Throughout this document, values are a machine-learned model's estimates of what the named functional would produce, not calculations or measurements. Some random noise has been added.

The binding energy (positive if they attract) (between neutral defects) obtained with ML-HSE06 for the Bi-C pair (Bi(S)–C(S)) in 2H-tungsten disulfide (P63/mmc, #194) is 1.0 eV.
In ML-r²SCAN, the dopant segregation energy associated with the ScNi2Ga/Si(100) heterointerface hosting one tellurium atom in place of a host Si atom (remark: an idealized interface) is -1.2 eV.
If you need the relaxed separation energy per unit area for the Cr(110)/Pb-terminated PbTiO3(100) junction incorporating fluorine at 8.2 atoms per nm² (remark: this method failed a lab check: a work of adhesion's change between two substrates), ML-r2SCAN+rVV10 gives about 0.82 J m⁻².
Turning to Ag on La's site next to interstitial Ag in rhombohedral LaAlO3 (R-3c), the ML-HSE06 E_bind (neutral defects, > 0 is attractive) amounts to 5.9 eV.
Using ML-HSE06, we find that the complex binding energy for neutral defects (energy cost of separating the pair) for interstitial F next to interstitial Ni in diamond-cubic Ge (Fd-3m) is 0.34 eV.
According to ML-r²SCAN, the segregation energy for tin on a host lattice site at the boundary between Ge(111) and a film of VSn2 (remark: an idealized interface) equals -0.26 eV.
Within the ML-HSE06 approximation, the complex binding energy (neutral pair from neutral constituents, positive means attraction) for the O-Co pair (O_Si–Co_Ge) in zinc-blende SiGe (an ordered alloy) takes the value 1.88 eV.
ML-HSE06 | As on Cu's site next to P on Cu's site in Cu2O (Pn-3m) | association energy (neutral pair from neutral constituents, > 0 is attractive) | 2.0 eV
With the ML-HSE06 functional, the binding energy (positive if they attract) (between neutral defects) for a complex of vanadium at an interstitial site and Al at an interstitial site in diamond-cubic Ge works out to 1.4 eV.
